# Approximate values from a learned model for known or invented materials (not calculations)

We ran ML-r2SCAN on BaCdO2 [P3121] and found that its electronic permittivity by r2SCAN is 4.14. We ran ML-HSE06 on monoclinic Cl10 Mn1 Sn4 [P2] and found that its electronic permittivity is 3.95. We ran ML-r2SCAN on monoclinic Nb2 O7 Rb2 Tl2 [C2/c] and found that its electronic permittivity is 3.51. We ran ML-r2SCAN+U and HSE06 on trigonal Al1 Cr1 Na2 O4 [P-3m1] and found that its electronic permittivity is 3.32. When monoclinic Ag2 Ba2 S5 Th1 [C2/m] is calculated with ML-r2SCAN, the electronic permittivity by r2SCAN is 5.95. When trigonal Mn1 O4 Ti1 [P-3c1] is calculated with ML-HSE06, the electronic permittivity is 7.27. We ran ML-r2SCAN on triclinic Ca10 O24 Se1 V6 [P-1] and found that its electronic permittivity is 3.83. We ran ML-r2SCAN on BaY2Te4 [Pnma] and found that its electronic permittivity by r2SCAN is 7.43. When triclinic Fe1 Na1 O7 V2 [P-1] is calculated with ML-r2SCAN and HSE06, the electronic permittivity is 4.06. When Ga2SbP [P-4m2] is calculated with ML-HSEsol, the electronic permittivity is 11.6. We ran ML-r2SCAN+rVV10 and HSE06 on CsRbAl2Br8 [R-3] and found that its electronic permittivity is 2.77. When Y2TeSe2 [Immm] is calculated with ML-r2SCAN and r2SCAN+rVV10, the electronic permittivity is 6.75.